ML estimates for possibly hypothetical materials (not simulated directly)

ML-r2SCAN+rVV10 with HSE06 band edges run on Nb(110) on In2O3(110) (bixbyite structure) finished: electron barrier height = -0.58 eV
an ML model of a dielectric-dependent hybrid + SOC run on PbHfO3/KTaO3 on SrZr0.5Sn0.5O3(001) (remark: this method failed a lab check) finished: CBO (KTaO3 relative to PbHfO3) = -0.53 eV
ML-HSE06 + SOC run on In0.9375Ga0.0625As/AlAs0.5P0.5 on GaSb(001) (remark: this method failed a lab check) finished: VBO (In0.9375Ga0.0625As relative to AlAs0.5P0.5) = 0.26 eV
an ML model of the study of a defect (r2SCAN, against HSE06's band edges) run on ordered AgGaSe1.5S0.5 (C2), O interstitial defect (O_i) (remark: further charges may be stable) finished: defect formation energy E_f (E_F at midgap, most favorable chemical potentials) = 1.70 eV
ML-DFT-r2SCAN run on amorphous ZnInWOx (Zn:In:W = 72:18:10) (remark: a learned potential made the glass) finished: ε(0) = 15.1
ML-HSE06 + SOC run on InAs/Hg0.375Mg0.625S0.9375Se0.0625 interface, strained to InP (001) (remark: this method failed a lab check) finished: CBO (Hg0.375Mg0.625S0.9375Se0.0625 relative to InAs) = 0.43 eV
ML-DFT-r2SCAN run on a-ZrO2 covered by largely disordered Pb3Al, with 4.5 O/nm² at the interface (remark: a learned potential made the glass) finished: rigid work of separation = 3.33 J m⁻²
ML-r2SCAN+rVV10 run on C12H10I2HgN4O2 (P2/c) finished: predicted band gap E_g = 2.01 eV
ML-DFT-r2SCAN run on potassium manganate(VII) (KMnO4) (Pnma), (011) face, from the bulk band edges finished: E_vac − E_VBM = 7.46 eV
ML-r2SCAN with HSE06 band edges run on SrIrTeO6 (P-31c), O monovacancy (V_O), growth conditions most conducive to defect formation (remark: further charges may be stable) finished: midgap formation energy = 1.74 eV
ML-DFT-r2SCAN run on V3N2 (Pmma), (001) surface finished: WF = 3.52 eV
ML-DFT-r2SCAN run on Rb3Au2Br (I4/mmm) finished: predicted band gap E_g = 2.52 eV
ML-r2SCAN+rVV10 run on Tl2PtCl6(111)/AlInN2(100) [wurtzite (11-20)] interface (remark: this method failed a lab check) finished: work of interfacial separation = 0.62 J m⁻²
ML-r2SCAN+rVV10 run on La2GeTe (R-3m) finished: predicted band gap E_g = 0.00 eV
ML-DFT-r2SCAN run on Cu4MgO3 (C222) finished: direction-averaged coefficient of linear thermal expansion (CLTE) at 300 K = 5.3 10⁻⁶/K
ML-DFT-r2SCAN run on silver zinc phosphate (AgZnPO4) (P21/c), (10-2) face, from the bulk band edges finished: E_vac − E_VBM = 6.54 eV
ML-r2SCAN+rVV10 run on amorphous Hf-Sc-Al-O-N (cation ratio Hf:Sc:Al = 70:18:12, N/(N+O) = 0.25) (remark: a learned potential made the glass) finished: formation energy E_f = -3.16 eV atom⁻¹
ML-DFT-r2SCAN run on Ba4GeSe2 (I-42d), (112) face, from the bulk band edges finished: E_vac − E_VBM = 2.43 eV
ML-DFT-HSE06 run on Eu3TaO6 (P21/c) finished: predicted band gap E_g = 0.25 eV
ML-r2SCAN+rVV10 run on RbCd(BiO2)3 (R3) finished: modulus of rigidity = 18.0 GPa
ML-DFT-r2SCAN run on amorphous Zn–Se–S (18 at.% Zn, 36 at.% Se and 46 at.% S) (remark: a learned potential made the glass) finished: ε(0) = 8.8
ML-DFT-r2SCAN run on Hf5Co2 (R3m) finished: predicted band gap E_g = 0.00 eV
ML-DFT-r2SCAN run on Nb3GaSi (Pmc21), neutral Ga monovacancy (V_Ga), in the gallium-rich limit finished: defect formation enthalpy ΔH_f = 3.16 eV
ML-DFT-HSE06 run on zinc hexafluorostannate (ZnSnF6) (R-3), F-site O (O_F) (remark: further charges may be stable) finished: donor level (0/+) above E_v = 1.20 eV
ML-DFT-r2SCAN run on Ag8PoCl6 (R-3) finished: hole effective mass m_p* = 1.78 m_e
ML-r2SCAN+rVV10 run on RbMnF3(110)/RbLuO2(0001) interface (remark: this method failed a lab check) finished: work of interfacial separation = 0.29 J m⁻²
ML-r2SCAN with HSE06 band edges run on ScNi2 in contact with β-Ga2O3(100) (remark: this method failed a lab check) finished: electron barrier height = 0.09 eV
ML-DFT-r2SCAN run on Ra2As2SnO9 (P-1) finished: electron effective mass m* = 0.42 m_e
ML-r2SCAN+rVV10 run on HgSe homobilayer (remark: this method failed a lab check) finished: interlayer separation energy = 0.361 J m⁻²
ML-r2SCAN+rVV10 run on CdSn2Se3 (Immm), (010) face finished: WF = 4.23 eV
ML-r2SCAN+rVV10 run on CaMg5N4 (P63/mmc), (10-10) face finished: γ_surf = 1.49 J m⁻²
ML-DFT-r2SCAN run on TaGe2 in contact with GaSb(001) finished: interfacial energy = 1.21 J m⁻²